Predictions of a model fitted to DFT for materials that may not exist

CaSr₂As₂ (P3̄m1), calcium self-interstitial, in the growth that favours it most | ML-r2SCAN+rVV10 with HSE06 band edges (remark: further charges may be stable) | midgap formation energy: 0.6 eV
Rb₂La₂MgCdS₆ (P2/m), chlorine on the sulfur site | an ML model of the study of a defect (r2SCAN, against HSE06's band edges) (remark: further charges may be stable) | ΔHf of the defect at EF = E_VBM + Eg/2 in its most favorable growth limit: 0.0 eV
InGa3O6 (P-1), Sn on In's site, in the growth that favours it most | ML-r2SCAN with HSE06 band edges (remark: further charges may be stable) | midgap formation energy: -1.3 eV
GeS (Pnma), nitrogen on the sulfur site, in the growth that favours it most | ML-r2SCAN+rVV10 with HSE06 band edges (remark: further charges may be stable) | midgap formation energy: 1.7 eV
Zn₂TaN₃ (Cmc2₁), hydrogen interstitial | an ML model of the study of a defect (r2SCAN, against HSE06's band edges, with one trapped carrier's self-interaction removed) (remark: further charges may be stable) | ΔHf of the defect at EF = E_VBM + Eg/2 in its most favorable growth limit: 1.0 eV
Cd₂SeS (P3m1), hydrogen interstitial, in the growth that favours it most | ML-r2SCAN+rVV10 with HSE06 band edges (remark: further charges may be stable) | midgap formation energy: 1.3 eV
CdMoTeO₆ (P4̄2₁m), oxygen vacancy defect, in the growth that favours it most | ML-r2SCAN+rVV10 with HSE06 band edges (remark: further charges may be stable) | midgap formation energy: 0.7 eV
double perovskite Sr₂YSbO₆, germanium on the antimony site, in the growth that favours it most | ML-r2SCAN with HSE06 band edges (remark: further charges may be stable) | midgap formation energy: 0.5 eV
Rb₂PdF₆ (Fm3̄m), oxygen on the fluorine site, in the growth that favours it most | ML-r2SCAN with HSE06 band edges (remark: further charges may be stable) | midgap formation energy: 1.8 eV
Sb₂S₃ (P1̄), phosphorus on the sulfur site, in the growth that favours it most | ML-r2SCAN+rVV10 with HSE06 band edges (remark: further charges may be stable) | midgap formation energy: 1.3 eV
Ag₂Al₂SeS₃ (C2), silicon on the aluminum site, in the growth that favours it most | ML-r2SCAN with HSE06 band edges (remark: further charges may be stable) | midgap formation energy: 0.6 eV
CsAlGaSi3P5 (Pc), Co on Ga's site | an ML model of the study of a defect (r2SCAN+rVV10, against HSE06's band edges) (remark: further charges may be stable) | ΔHf of the defect at EF = E_VBM + Eg/2 in its most favorable growth limit: 2.1 eV
Bi₆TeO₁₂ (R3̄), nitrogen on the oxygen site, in the growth that favours it most | ML-r2SCAN+rVV10 with HSE06 band edges (remark: further charges may be stable) | midgap formation energy: 3.1 eV
Ba₆SnNb₄O₁₈ (R3̄m), gallium on the tin site, in the growth that favours it most | ML-r2SCAN with HSE06 band edges (remark: further charges may be stable) | midgap formation energy: -0.2 eV
La₂W₃O₁₂ (Pbcn), oxygen vacancy defect, in the growth that favours it most | ML-r2SCAN with HSE06 band edges (remark: further charges may be stable) | midgap formation energy: 2.0 eV
Cu₆Hg₃As₄S₁₂ (R3), lithium on the mercury site, in the growth that favours it most | ML-r2SCAN with HSE06 band edges (remark: further charges may be stable) | midgap formation energy: -0.3 eV
Sr₅HfTi₄O₁₅ (Cmm2), oxygen vacancy defect, in the growth that favours it most | ML-r2SCAN with HSE06 band edges (remark: further charges may be stable) | midgap formation energy: -2.7 eV
rock-salt MgTe, magnesium vacancy defect, in the growth that favours it most | ML-r2SCAN with HSE06 band edges (remark: further charges may be stable) | midgap formation energy: 0.5 eV
Ca5Al2As6 (Pbam), Ca vacancy, in the growth that favours it most | ML-r2SCAN with HSE06 band edges (remark: further charges may be stable) | midgap formation energy: 1.1 eV
GaN (Pbca), carbon on the nitrogen site | an ML model of the study of a defect (r2SCAN, against HSE06's band edges) (remark: further charges may be stable) | ΔHf of the defect at EF = E_VBM + Eg/2 in its most favorable growth limit: 2.1 eV
Hf₃TiO₈ (I4̄2m), aluminum on the titanium site, in the growth that favours it most | ML-r2SCAN with HSE06 band edges (remark: further charges may be stable) | midgap formation energy: 0.0 eV
NaCuS (P2₁3), sulfur vacancy defect, in the growth that favours it most | ML-r2SCAN with HSE06 band edges (remark: further charges may be stable) | midgap formation energy: 2.2 eV
Cu₂InAlS₄ (I4̄), magnesium on the aluminum site, in the growth that favours it most | ML-r2SCAN with HSE06 band edges (remark: further charges may be stable) | midgap formation energy: 0.2 eV
Ba2Mg(BO3)2 (R-3m), Ba on Mg's site, in the growth that favours it most | ML-r2SCAN with HSE06 band edges (remark: further charges may be stable) | midgap formation energy: 2.5 eV
SbSe₂ (C2/m), phosphorus on the selenium site, in the growth that favours it most | ML-r2SCAN+rVV10 with HSE06 band edges (remark: further charges may be stable) | midgap formation energy: 1.0 eV
K2PtBr6 (Fm-3m), K vacancy, in the growth that favours it most | ML-r2SCAN+rVV10 with HSE06 band edges (remark: further charges may be stable) | midgap formation energy: 1.5 eV
TiO2 (Pbca), Co on Ti's site | an ML model of the study of a defect (r2SCAN, against HSE06's band edges) (remark: further charges may be stable) | ΔHf of the defect at EF = E_VBM + Eg/2 in its most favorable growth limit: 1.0 eV
Sc2O3 (C2/m), interstitial Sc, in the growth that favours it most | ML-r2SCAN with HSE06 band edges (remark: further charges may be stable) | midgap formation energy: -1.4 eV
BeSnAs₂ (I4̄2d), lithium on the beryllium site, in the growth that favours it most | ML-r2SCAN with HSE06 band edges (remark: further charges may be stable) | midgap formation energy: 0.4 eV
MgCd₇Te₈ (F4̄3m), aluminum interstitial, in the growth that favours it most | ML-r2SCAN+rVV10 with HSE06 band edges (remark: further charges may be stable) | midgap formation energy: 1.8 eV
SrWO₄ (Cmc2₁), strontium self-interstitial, in the growth that favours it most | ML-r2SCAN with HSE06 band edges (remark: further charges may be stable) | midgap formation energy: 0.2 eV
Na₂LiBi (P6₃/mmc), mercury interstitial, in the growth that favours it most | ML-r2SCAN+rVV10 with HSE06 band edges (remark: further charges may be stable) | midgap formation energy: 1.3 eV